# Predictions of a model fitted to DFT

With ML-r²SCAN+SOC, we obtain for C8H14BaO12 (P-1) a r2SCAN gap with the coupling of 4.28 eV.
Calculations on CsRbSnMo3O12 (C2/c) with ML-r²SCAN+SOC yield a r2SCAN gap with the coupling of 4.16 eV.
Calculations on MgO₂ (P6̄) with ML-r²SCAN+SOC yield a r2SCAN gap with the coupling of 3.91 eV.
Calculations on Y₂O₂(O₂) (P3₁21) with ML-r²SCAN+SOC yield a r2SCAN gap with the coupling of 4.27 eV.
With ML-r²SCAN+SOC, we obtain for CdHCl₃ (P2₁/m) a r2SCAN gap with the coupling of 4.33 eV.
With ML-r²SCAN+SOC, we obtain for NaSr₃InSi₃O₇ (Cmc2₁) a r2SCAN gap with the coupling of 1.61 eV.
With ML-r²SCAN+SOC, we obtain for Gd₂Si₃O₉ (P6₃/mcm) a r2SCAN gap with the coupling of 4.68 eV.
Calculations on Cs6SrCa2V4As2O21 (P21) with ML-r²SCAN+SOC yield a r2SCAN gap with the coupling of 3.75 eV.